Predictions of a model fitted to DFT for possibly hypothetical materials (not calculations)

- amorphous Si54Mg39Ta7 oxynitride with 20% N: ML-DFT (r2SCAN) (remark: a learned potential made the glass) energy of formation -2.51 eV per atom
- amorphous GeAsTeSe (atomic ratio Ge:As:Te:Se = 24:15:43:18): ML-r²SCAN+D3 (remark: a learned potential made the glass) energy of formation 0.02 eV per atom
- amorphous Ga30.5Al11.9Y1.8O35.2N20.7: ML-DFT (r2SCAN) (remark: a learned potential made the glass) energy of formation -1.90 eV per atom
- amorphous As54Al46 oxynitride with 25% N: ML-DFT (r2SCAN) (remark: a learned potential made the glass) energy of formation -2.02 eV per atom
- amorphous Si26.1Al5.2Y3.5O65.2: ML-DFT (r2SCAN) (remark: a learned potential made the glass) energy of formation -3.02 eV per atom
- amorphous As77Ta23 oxide: ML-DFT (r2SCAN) (remark: a learned potential made the glass) energy of formation -2.10 eV per atom
- amorphous Si28.6La5.9Y2.2O51.3N12: ML-DFT (r2SCAN) (remark: a learned potential made the glass) energy of formation -2.69 eV per atom
- amorphous Ga7Sb13Se66S14: ML-r²SCAN+D3 (remark: a learned potential made the glass) energy of formation -0.09 eV per atom
- amorphous Zn27.7Si14.9O57.4: ML-DFT (r2SCAN) (remark: a learned potential made the glass) energy of formation -2.32 eV per atom
- amorphous Ta16.1Si12.6Ti2.8O63N5.5: ML-DFT (r2SCAN) (remark: a learned potential made the glass) energy of formation -2.76 eV per atom
- amorphous La47Se42Al11 oxide: ML-DFT (r2SCAN) (remark: a learned potential made the glass) energy of formation -2.65 eV per atom
- amorphous Sc19.4Ge12.9Ta3.6O64: ML-DFT (r2SCAN) (remark: a learned potential made the glass) energy of formation -2.94 eV per atom
- amorphous Si25.5Al5.2La4.2O65.1: ML-DFT (r2SCAN) (remark: a learned potential made the glass) energy of formation -3.05 eV per atom
- amorphous Si30.1Mg4.9O65: ML-DFT (r2SCAN) (remark: a learned potential made the glass) energy of formation -2.90 eV per atom
- amorphous Si22.2Al11.6Ti1.4O64.7: ML-DFT (r2SCAN) (remark: a learned potential made the glass) energy of formation -2.97 eV per atom
- amorphous Te20.3Sc16.6O58.7N4.4: ML-DFT (r2SCAN) (remark: a learned potential made the glass) energy of formation -2.17 eV per atom
- amorphous Si22.7Al15.8O46.8N14.8: ML-DFT (r2SCAN) (remark: a learned potential made the glass) energy of formation -2.47 eV per atom
- amorphous GaGeS (atomic ratio Ga:Ge:S = 16:14:70): ML-r²SCAN+D3 (remark: a learned potential made the glass) energy of formation -0.34 eV per atom
- amorphous GeSeS (atomic ratio Ge:Se:S = 12:31:57): ML-r²SCAN+D3 (remark: a learned potential made the glass) energy of formation -0.02 eV per atom
- amorphous GeSiTeSe (atomic ratio Ge:Si:Te:Se = 28:10:39:23): ML-r²SCAN+D3 (remark: a learned potential made the glass) energy of formation -0.06 eV per atom
- amorphous GeSbTe (atomic ratio Ge:Sb:Te = 9:22:69): ML-r²SCAN+D3 (remark: a learned potential made the glass) energy of formation 0.03 eV per atom
- amorphous Sb6Ge4Se90: ML-r²SCAN+D3 (remark: a learned potential made the glass) energy of formation 0.03 eV per atom
- amorphous As87Ta13 oxynitride with 20% N: ML-DFT (r2SCAN) (remark: a learned potential made the glass) energy of formation -1.68 eV per atom
- amorphous Si62Al35Ti3 oxide: ML-DFT (r2SCAN) (remark: a learned potential made the glass) energy of formation -2.97 eV per atom
- amorphous Si25.9Y6.5Ta1.7O65.9: ML-DFT (r2SCAN) (remark: a learned potential made the glass) energy of formation -3.07 eV per atom
- amorphous Si31.9Mg3.5O58.7N5.8: ML-DFT (r2SCAN) (remark: a learned potential made the glass) energy of formation -2.70 eV per atom
- amorphous Si26La10.1Al2.7O41N20.2: ML-DFT (r2SCAN) (remark: a learned potential made the glass) energy of formation -2.49 eV per atom
- amorphous Si21Ti12.3O66.7: ML-DFT (r2SCAN) (remark: a learned potential made the glass) energy of formation -2.94 eV per atom
- amorphous As97Mg3 oxynitride with 35% N: ML-DFT (r2SCAN) (remark: a learned potential made the glass) energy of formation -1.24 eV per atom
- amorphous Ga15.7Ti13.4Al8.2O62.7: ML-DFT (r2SCAN) (remark: a learned potential made the glass) energy of formation -2.73 eV per atom
- amorphous Sb23Si3Se74: ML-r²SCAN+D3 (remark: a learned potential made the glass) energy of formation -0.09 eV per atom
- amorphous Si87Ta13 oxynitride with 21% N: ML-DFT (r2SCAN) (remark: a learned potential made the glass) energy of formation -2.43 eV per atom